Rough figures, taken from calculations and perturbed at random.

[approximate r2SCAN meta-GGA] The energy difference ΔE for Si-site substitution in the first Si0.75Ge0.25 atomic layer, measured from the main interface site for Sn in place of Ge or Si at the interface of Si0.75Ge0.25 on Si(110) (1.19×10¹⁴ per cm²) (remark: the alloy is an ordered stand-in) is about -0.04 eV.
For the energy difference ΔE (P site in the bulk-like region of InP minus main interfacial site) of C substituting for As or P at the In0.5Al0.5As/InP(001) interface (1.43×10¹⁴ per cm²), approximate r2SCAN meta-GGA yields 0.31 eV.
Approximate HSE06 hybrid DFT | antimony occupying the arsenic site at the boundary between the Al0.5Ga0.5As layer and the underlying GaAs(001) (1.56×10¹⁴ per cm²) | energy difference ΔE (As site in the bulk-like region of Al0.5Ga0.5As minus main interfacial site) | 0.11 eV
The table lists the approximate r2SCAN meta-GGA E(As site, 8th atomic layer of GaAs) − E(main interface site) for phosphorus occupying the arsenic site at the boundary between the In0.25Ga0.75As layer and the underlying GaAs(001) (1.56×10¹⁴ per cm²) as about 0.00 eV.
Approximate r2SCAN meta-GGA | bismuth occupying the nitrogen site at the boundary between the In0.25Ga0.75N layer and the underlying GaN(0001) (2.85×10¹⁴ per cm²) | energy difference ΔE for N-site substitution in the first In0.25Ga0.75N atomic layer, measured from the main interface site | about -0.02 eV
For In_Ge or In_Si at the Si0.5Ge0.5/Si(111) interface (1.95×10¹⁴ per cm²) (remark: the alloy is an ordered stand-in), the energy difference ΔE for Ge-site substitution in the first Si0.5Ge0.5 atomic layer, measured from the main interface site expected from approximate r2SCAN meta-GGA is about 0.01 eV.
For a system consisting of Sb in place of As at the interface of Al0.5Ga0.5As on GaAs(001) (1.56×10¹⁴ per cm²), the approximate r2SCAN meta-GGA energy for As-site substitution in the second Al0.5Ga0.5As atomic layer with respect to the main interfacial site is about 0.2 eV.
Evaluating the solute energy relative to the main interface site (Si site, third atomic layer on the Si side) for the Ge/Si(001) heterojunction with Bi on an interfacial Ge or Si site (1.69×10¹⁴ per cm²) with approximate HSE06 hybrid DFT gives 0.1 eV.
For the energy to move the dopant from the main interface site to the Ge site in the third atomic layer of Si0.75Ge0.25 of Se in place of Ge or Si at the interface of Si on Si0.75Ge0.25(001) (1.66×10¹⁴ per cm²) (remark: the alloy is an ordered stand-in), approximate HSE06 hybrid DFT yields -0.02 eV.
